Machine-learning estimates, not calculations

Compound, Symmetry, System, Method, Result
3C-SiC, F-43m, first-neighbour pair formed by substitutional As on the C site and the Cu interstitial, estimated HSE06, binding energy (positive if they attract) (As_C(+1) + Cu_i(+1) → As_C–Cu_i(+2)) -0.33 eV
hexagonal La2O3, -, "extra, interstitial Cu atom beside P replacing an O atom", surrogate HSE06, charge-neutral pair binding energy 2.94 eV
MgO, -, defect pair of Te on the O site and the vanadium interstitial, ML-HSE, pairing energy (positive means attraction) for neutral pair from neutral constituents 0.58 eV
monoclinic HfO2, P21/c, B substituting for Hf adjacent to an extra Cu atom between lattice sites, ML-predicted HSE06, pair binding energy at total charge +1 2.1 eV
wurtzite GaN, P63mc, Hf on Ga's site next to Li on Ga's site, ML-HSE06, binding energy at E_F = the valence band's top 0.24 eV
diamond (C), -, "complex of P substituting for C and an extra, interstitial F atom", surrogate HSE06, E_B (neutral) 5.78 eV
BN, F-43m, Be on B's site next to In on B's site, ML-estimated HSE06, binding energy (positive if they attract) (between neutral defects) 1.14 eV
theta-Al2O3, C2/m, nearest-neighbor pair of a missing oxygen atom and zinc at an aluminum site, ML-predicted HSE06, E_B (neutral) 3.49 eV
InGaZnO4, P2/m, "nearest-neighbor pair of an extra, interstitial K atom and W in place of one In atom, an ordered alloy", ML-HSE06, binding energy (attraction positive) for W_In(+3) + K_i(+1) → W_In–K_i(+4) -0.88 eV
β-Ga2O3, -, C_Ga-F_O complex, surrogate HSE06, pair binding energy at total charge +2 0.42 eV
2H-AlN, -, nearest-neighbor pair of La in place of one Al atom and C substituting for N, ML-estimated HSE06, neutral complex dissociation energy 0.79 eV
wurtzite ZnO, P63mc, nearest-neighbour configuration of the P-on-Zn substitution and an interstitial O atom, surrogate HSE06, charge-neutral pair binding energy 0.91 eV